According to ML-r2SCAN with HSE06 band edges, a S dopant on a N site (S_N) in CaN6 (Fddd) (remark: further charges may be stable) has a transition level above valence band (+1/0) of 2.0 eV.